- Ge3SSe2 (space group P21/m): ML-r2SCAN+rVV10 E_form -0.22 eV per atom
- InSe monolayer on an As(01-12) electrode: ML-r2SCAN+rVV10 unrelaxed interfacial cleavage energy 0.28 J m-2
- RbCo2Se9 (space group Pmmm): ML-r2SCAN plasma frequency 1.72 eV
- Cd2Cu3Hg3S3I7 (space group P-3m1, No. 164): an ML model of an optimally tuned hybrid with spin-orbit coupling predicted band gap Eg 2.01 eV